Estimates from a network trained on simulations for real and hypothetical materials (not simulated directly).

With ML-r2SCAN+rVV10, we obtain for 1L-PbI2 in contact with silver(111) an unrelaxed work of separation W_sep of 0.4 J m⁻².